Q: What does ML-r2SCAN+rVV10 on a learned potential's paths give for vacancy-mediated Sc self-diffusion in Sc₂O₃ (scandium sesquioxide) [Fddd] (ion charge: 3, path: the easiest)?
A: The migration barrier E_m is 1.91 eV.

Q: What does ML-r2SCAN on a learned potential's paths give for diffusion of interstitial Si in RhSi₂ [P6₄22] (path: the easiest)?
A: The migration barrier E_m is 0.63 eV.

Q: What does ML-r2SCAN+rVV10 on a learned potential's paths give for Cd migration by the vacancy mechanism in Cd4SSe3 [P-43m] (charge: 2, path: the easiest)?
A: The migration barrier E_m is 0.84 eV.

Q: What does ML-r2SCAN on a learned potential's paths give for vacancy-mediated Al self-diffusion in CeAl₄C₄ [P3̄m1] (path: the easiest)?
A: The migration barrier E_m is 1.21 eV.

Q: What does ML-HSE06 on a learned potential's paths give for Al migration by the interstitial mechanism in ScAl16Cu3O27 [P63cm] (charge: 3, path: the easiest)?
A: The migration barrier E_m is 1.99 eV.

Task: estimate the ML-HSE06 on a learned potential's paths result for Sr migration by the interstitial mechanism in SrTi4O9 [Pmmn] (charge: 2, path: the easiest).
Answer: migration barrier E_m 2.99 eV

Task: estimate the ML-r2SCAN on a learned potential's paths result for vacancy-mediated Li self-diffusion in antifluorite dilithium oxide (ion charge: 1, path: the easiest).
Answer: migration barrier E_m 0.36 eV

Task: estimate the ML-HSE06 on a learned potential's paths result for vacancy-mediated Ba self-diffusion in BaTiO₃ (barium metatitanate) [Pnma] (ion charge: 3, path: the easiest).
Answer: migration barrier E_m 3.57 eV

Q: What does ML-HSE06 on a learned potential's paths give for Ag migration by the vacancy mechanism in Ba2Ca2Ag4W2S11 [Cm] (charge: 1, path: the easiest)?
A: The migration barrier E_m is 0.54 eV.

Task: estimate the ML-r2SCAN on a learned potential's paths result for vacancy-mediated Pb self-diffusion in Pb₄ZrSi₃O₁₂ [I4mm] (ion charge: 2, path: the easiest).
Answer: migration barrier E_m 2.66 eV

Task: estimate the ML-r2SCAN on a learned potential's paths result for vacancy-mediated S self-diffusion in MoBS [P3̄m1] (path: the easiest).
Answer: migration barrier E_m 2.05 eV

Task: estimate the ML-r2SCAN on a learned potential's paths result for vacancy-mediated Al self-diffusion in MgAl₂ [I4₁/amd] (path: the easiest).
Answer: migration barrier E_m 0.58 eV

Task: estimate the ML-r2SCAN on a learned potential's paths result for diffusion of interstitial Fe in CrFeB [C2/m] (path: the easiest).
Answer: migration barrier E_m 0.75 eV

Q: What does ML-r2SCAN+U on a learned potential's paths give for vacancy-mediated Mn self-diffusion in Mn₂Ga₂O₇ [C2/m] (ion charge: 2, path: the easiest)?
A: The migration barrier E_m is 2.18 eV.

Q: What does ML-r2SCAN on a learned potential's paths give for vacancy-mediated Cs self-diffusion in CsTa₃O₈ [C2/c] (ion charge: 1, path: the easiest)?
A: The migration barrier E_m is 1.17 eV.

Task: estimate the ML-r2SCAN on a learned potential's paths result for U migration by the vacancy mechanism in UO2(SO4) [P21/c] (charge: 2, path: the easiest).
Answer: migration barrier E_m 2.65 eV

Task: estimate the ML-r2SCAN on a learned potential's paths result for vacancy-mediated B self-diffusion in Mg₂CoIr₅B₂ [P4/mbm] (path: the easiest).
Answer: migration barrier E_m 2.66 eV

Task: estimate the ML-r2SCAN+U on a learned potential's paths result for Sr migration by the vacancy mechanism in Sr2FeNbO6 [P21/c] (charge: 2, path: the easiest).
Answer: migration barrier E_m 3.47 eV

Q: What does ML-r2SCAN on a learned potential's paths give for diffusion of interstitial Ge in HfGe₄N₄ [P3̄m1] (path: the easiest)?
A: The migration barrier E_m is 0.65 eV.

Q: What does ML-r2SCAN on a learned potential's paths give for vacancy-mediated Sc self-diffusion in Sc₃CdIn [Cmcm] (path: the easiest)?
A: The migration barrier E_m is 0.79 eV.

Task: estimate the ML-HSE06 on a learned potential's paths result for vacancy-mediated O self-diffusion in ZnAl₂GeO₆ [R3] (ion charge: -2, path: the easiest).
Answer: migration barrier E_m 1.38 eV

Q: What does ML-r2SCAN+rVV10 on a learned potential's paths give for Ag migration by the interstitial mechanism in NaAgCd2B2S6 [P1] (charge: 2, path: the easiest)?
A: The migration barrier E_m is 0.18 eV.

Task: estimate the ML-HSE06 on a learned potential's paths result for vacancy-mediated Mg self-diffusion in Ca₂MgSb₂ [Ibam] (ion charge: 2, path: the easiest).
Answer: migration barrier E_m 0.93 eV

Q: What does ML-r2SCAN on a learned potential's paths give for Ni migration by the interstitial mechanism in CoNi3 [I4/mmm] (path: the easiest)?
A: The migration barrier E_m is 0.20 eV.

Task: estimate the ML-r2SCAN on a learned potential's paths result for vacancy-mediated S self-diffusion in Ag₃S₄ [Fd3̄m] (path: the easiest).
Answer: migration barrier E_m 0.65 eV

Q: What does ML-HSE06 on a learned potential's paths give for vacancy-mediated S self-diffusion in YLaS₃ [Pnma] (ion charge: -2, path: the easiest)?
A: The migration barrier E_m is 0.86 eV.

Q: What does ML-r2SCAN+rVV10 on a learned potential's paths give for vacancy-mediated Sr self-diffusion in SrAuAs [P6₃/mmc] (path: the easiest)?
A: The migration barrier E_m is 1.89 eV.

Task: estimate the ML-HSE06 on a learned potential's paths result for diffusion of interstitial Zn in chalcopyrite zinc germanium dinitride (ion charge: 2, path: the easiest).
Answer: migration barrier E_m 0.50 eV

Q: What does ML-r2SCAN on a learned potential's paths give for diffusion of interstitial Fe in Fe (elemental iron) [Im3̄m] (path: the easiest)?
A: The migration barrier E_m is 0.07 eV.

Q: What does ML-r2SCAN+rVV10 on a learned potential's paths give for vacancy-mediated As self-diffusion in NaAs [P2₁2₁2₁] (ion charge: 2, path: the easiest)?
A: The migration barrier E_m is 0.59 eV.

Q: What does ML-r2SCAN on a learned potential's paths give for Co migration by the vacancy mechanism in Sr2Co5B4 [Fmmm] (path: the easiest)?
A: The migration barrier E_m is 2.29 eV.

Q: What does ML-r2SCAN+U on a learned potential's paths give for vacancy-mediated Mn self-diffusion in MnO (manganous oxide) [Fm3̄m] (ion charge: 2, path: the easiest)?
A: The migration barrier E_m is 0.89 eV.